CuRhS₂ [R3̄m], (011̄5) slab, from the bulk band edges / ML-DFT (r2SCAN) / ionization potential 5.62 eV
Mg₂O₂ [C2/m], (111̄) slab, from the bulk band edges / ML-hybrid DFT (HSE06) / ionization potential 5.95 eV